Machine-learning estimates, not calculations

Crystal  Space group  System  Theory  Pair binding energy (neutral pair from neutral constituents, energy released on pairing) [eV]
monoclinic HfO2  P2_1/c  substitutional Al on the Hf site next to substitutional Lu on the Hf site (Al_Hf–Lu_Hf)  surrogate HSE06  1.52
β-Ga2O3  C2/m  Lu on Ga's site next to O on Ga's site  ML-HSE06  0.81